Formula; Symmetry; Functional; Result
WTaCsN4; I-4, no. 82; ML-r²SCAN, averaged at 300 K, over all directions; avg. mh* 1.32 m₀
Si5O(VO4)6; R-3; ML-r²SCAN; hole effective mass mh* 5.1 m₀
Cr4Re3TePb4O24; C2, no. 5; ML-r²SCAN; hole effective mass mh* 7.4 m₀
CoTl2GeO6; R3, no. 146; ML-r²SCAN+U; hole effective mass mh* 4.0 m₀
K4Si16SeBrClO31; R3m, no. 160; ML-r²SCAN+rVV10; hole effective mass mh* 12.6 m₀
RuZn2Zr3Sr3O12; Cm, no. 8; ML-r²SCAN; hole effective mass mh* 6.0 m₀
ScNaK2As2; Ibam, no. 72; ML-r²SCAN+rVV10; hole effective mass mh* 1.32 m₀
Tl4GeCl6; R-3c, no. 167; ML-r²SCAN+rVV10; hole effective mass mh* 1.34 m₀
Ba2TlSbO6; C2/m, no. 12; ML-r²SCAN; hole effective mass mh* 1.31 m₀
AlBaRbH6; F-43m, no. 216; ML-r²SCAN; hole effective mass mh* 1.09 m₀
CsTiAt3; P21; ML-r²SCAN+rVV10; hole effective mass mh* 10.2 m₀
C14H12S2; P-1, no. 2; ML-r²SCAN+rVV10; hole effective mass mh* 4.8 m₀
Ca2SrK12Cl18; Cmcm, no. 63; ML-r²SCAN; hole effective mass mh* 8.4 m₀
PdTiBa6O10; I4/mcm, no. 140; ML-r²SCAN; hole effective mass mh* 2.29 m₀
C7H15NO5; P2_1, no. 4; ML-r²SCAN; hole effective mass mh* 9.7 m₀
Na2AgHF4; Pnma; ML-r²SCAN+rVV10; hole effective mass mh* 12.3 m₀
cadmium selenide; F-43m, no. 216; ML-r²SCAN, without spin-orbit coupling, averaged at 300 K, over all directions; avg. mh* 0.76 m₀
zirconium phosphate sulfate; Cc, no. 9; ML-r²SCAN; hole effective mass mh* 6.3 m₀
Ag4Cu2Mn3SO12; C2/m, no. 12; ML-r²SCAN; hole effective mass mh* 2.71 m₀
Ni3Mg2La5B15O35; P-1, no. 2; ML-r²SCAN; hole effective mass mh* 16.2 m₀
OsCuKI6; C2, no. 5; ML-r²SCAN+rVV10; hole effective mass mh* 2.43 m₀
HfCe2Rb2S6; P2_1/m, no. 11; ML-r²SCAN+rVV10; hole effective mass mh* 46 m₀
C16H12CdN2O8; P2/c; ML-r²SCAN+rVV10; hole effective mass mh* 8.3 m₀
B10H4Br2N4S4; P2_12_12_1, no. 19; ML-r²SCAN+rVV10; hole effective mass mh* 2.57 m₀
ZnBa2Se3; Pnma, no. 62; ML-r²SCAN+rVV10; hole effective mass mh* 1.07 m₀
C28H28CoN14; P-1, no. 2; ML-r²SCAN+rVV10; hole effective mass mh* 18.2 m₀
Co2FeSiO6; R3; ML-r²SCAN+U; hole effective mass mh* 5.9 m₀
Bi2OTe2; C2/m, no. 12; ML-r²SCAN+rVV10; hole effective mass mh* 0.56 m₀
La3O3(O2)2; C2/m; ML-r²SCAN; hole effective mass mh* 3.9 m₀
TlBe2BO3F2; P2_1, no. 4; ML-r²SCAN; hole effective mass mh* 2.75 m₀
ThK2Cl6; P2_1/c, no. 14; ML-r²SCAN+rVV10; hole effective mass mh* 8.7 m₀
CaAl4O7; C2/c; ML-r²SCAN; hole effective mass mh* 2.43 m₀